Properties predicted by machine learning (not first-principles results).

compound & method & remark & electron Schottky barrier [eV] \\
\hline
β-Ta$_{2}$N(11-2-1)/tetragonal BaO$_{2}$(001) interface & ML-r²SCAN+rVV10 with HSE06 band edges & this method failed a lab check & 2.44 \\
orthorhombic Nb$_{3}$B$_{4}$(001)/half-Heusler ZrCoBi(100) interface & ML-r²SCAN+rVV10 with HSE06 band edges & this method failed a lab check & 0.41 \\
hexagonal Hf(10-10)/orthorhombic GeSe(100) interface & ML-r²SCAN+rVV10 with HSE06 band edges & this method failed a lab check & 0.35 \\
TiSi$_{2}$(010) (Cmcm)/cubic TiPtGe(110) interface & ML-r²SCAN+rVV10 with HSE06 band edges & this method failed a lab check & 0.94 \\
bcc Nb(110)/cubic KZnF$_{3}$(100) interface & ML-r²SCAN+rVV10 with HSE06 band edges & this method failed a lab check & 1.93 \\
cubic YPt$_{3}$(110)/orthorhombic CuSbS$_{2}$(100) interface & ML-r²SCAN+rVV10 with HSE06 band edges & this method failed a lab check & 0.76 \\
cubic LaSn$_{3}$(110)/monoclinic ScAl$_{3}$N$_{4}$(010) [wurtzite (11-20)] interface & ML-r²SCAN+rVV10 with HSE06 band edges & this method failed a lab check & 2.12 \\
fcc Pd(100)/cubic GaSb(110) interface & ML-r²SCAN+rVV10 with HSE06 band edges & this method failed a lab check & 0.47 \\
hexagonal Re(0001)/β-BeO$_{2}$H$_{2}$(001) interface & ML-r²SCAN+rVV10 with HSE06 band edges & this method failed a lab check & 2.63 \\
cubic LuMg(100)/rock-salt KI(100) interface & ML-r²SCAN+rVV10 with HSE06 band edges & this method failed a lab check & 0.44 \\
hexagonal Co(0001)/cubic ScNiSb(110) interface & ML-r²SCAN+rVV10 with HSE06 band edges & this method failed a lab check & 0.16 \\
I4/mcm CoSn2(110) on Pna21 BeSiN2(100) & ML-r²SCAN+rVV10 with HSE06 band edges & this method failed a lab check & 3.72 \\
I4/mmm Pt2Si(100) on P-4m2 InGaP2(100) [zincblende (110)], fit 2 & ML-r²SCAN+rVV10 with HSE06 band edges & this method failed a lab check & 0.83 \\
fcc Ag(111)/tetragonal Ca$_{3}$BN$_{3}$(110) interface & ML-r²SCAN+rVV10 with HSE06 band edges & this method failed a lab check & 0.69 \\
bcc Cr(111)/rhombohedral RbLuSe$_{2}$(0001) interface & ML-r²SCAN+rVV10 with HSE06 band edges & this method failed a lab check & 2.68 \\
fluorite-type NiSi$_{2}$(111)/rhombohedral Ga$_{2}$O$_{3}$(0001) interface & ML-r²SCAN+rVV10 with HSE06 band edges & this method failed a lab check & 0.64 \\
tetragonal TiAlN$_{2}$(001) [rock salt (100)]/tetragonal Nd$_{2}$O$_{2}$Te(103) interface, coincidence cell 4 & ML-r²SCAN+rVV10 with HSE06 band edges & this method failed a lab check; 4f levels left out & 0.22 \\
orthorhombic ZrSi(010)/cubic BAs(110) interface & ML-r²SCAN+rVV10 with HSE06 band edges & this method failed a lab check & 1.30 \\
C15 ZrW$_{2}$(100)/tetragonal CaMoO$_{4}$(001) interface & ML-r²SCAN+rVV10 with HSE06 band edges & this method failed a lab check & 0.48 \\
cubic TaC(100)/ferroelectric orthorhombic HfO$_{2}$(110) interface, coincidence cell 3 & ML-r²SCAN+rVV10 with HSE06 band edges & this method failed a lab check & 1.98 \\
oP$_{10}$-CrB$_{4}$(100)/tetragonal WO$_{3}$(001) interface & ML-r²SCAN+rVV10 with HSE06 band edges & this method failed a lab check & -0.80 \\
cubic TmAu(110)/orthorhombic SiSe$_{2}$(100) interface & ML-r²SCAN+rVV10 with HSE06 band edges & this method failed a lab check; 4f levels left out & 0.51 \\
TiSi$_{2}$(021) (Cmcm)/tetragonal CdZnTe$_{2}$(100) [zincblende (110)] interface & ML-r²SCAN+rVV10 with HSE06 band edges & this method failed a lab check & 0.52 \\
cubic Mo$_{3}$Si(111)/rhombohedral RbHoO$_{2}$(0001) interface & ML-r²SCAN+rVV10 with HSE06 band edges & this method failed a lab check; 4f levels left out & 4.41 \\
cubic ZrN(100)/cubic BaTe(100) interface & ML-r²SCAN+rVV10 with HSE06 band edges & this method failed a lab check & -0.03 \\
P63/mmc AuSn(10-10) on Immm Li2PtO2(001) & ML-r²SCAN+rVV10 with HSE06 band edges & this method failed a lab check & 1.76 \\
P63/mmc NiAs(10-11) on P63/mmc SrCuAs(10-10) & ML-r²SCAN+rVV10 with HSE06 band edges & this method failed a lab check & 0.72 \\
hexagonal WC(10-10)/tetragonal BaZrN$_{2}$(001) interface & ML-r²SCAN+rVV10 with HSE06 band edges & this method failed a lab check & 1.55 \\
fcc Cu(111)/tetragonal BaSe$_{3}$(100) interface & ML-r²SCAN+rVV10 with HSE06 band edges & this method failed a lab check & 0.90 \\
cubic Fe(110)/cubic GaSb(110) interface & ML-r²SCAN+rVV10 with HSE06 band edges & this method failed a lab check & 0.31 \\
trigonal Sc$_{2}$C(0001)/SiZr$_{2}$N$_{4}$(111) (Pn-3m) interface & ML-r²SCAN+rVV10 with HSE06 band edges & this method failed a lab check & 0.01 \\
Fm-3m Al(100) on P21/c La2Si2O7(011) & ML-r²SCAN+rVV10 with HSE06 band edges & this method failed a lab check & 3.49 \\